# Properties predicted by machine learning for real and hypothetical materials

According to ML-r2SCAN meta-GGA, Ag₂NiTi₂S₆ (space group P-31m) has an estimated E_gap of 0.47 eV.
At the ML-r2SCAN0 level, Mg₃Sn₂O₇ (space group Cmc2₁) shows an estimated E_gap of 5.72 eV.
According to ML-r2SCAN meta-GGA, Ti2Mo3Al5 (space group P21/m) has an estimated E_gap of 0.00 eV.
According to ML-r2SCAN meta-GGA, Rh4CuZn5 (space group P4/mmm) has an estimated E_gap of 0.00 eV.
At the ML-r2SCAN meta-GGA level, Y₃Co₇Si₂ (space group R-3m) shows an estimated E_gap of 0.00 eV.
At the ML-r2SCAN meta-GGA level, K2ZnIn3 (space group Cm) shows an estimated E_gap of 0.00 eV.
According to ML-r2SCAN meta-GGA, Hf₅Sn₂H₄ (space group I4/mmm) has an estimated E_gap of 0.00 eV.
According to ML-r2SCAN meta-GGA, Cs₂Rb(NO₃)₂ (space group C2/m) has an estimated E_gap of 0.00 eV.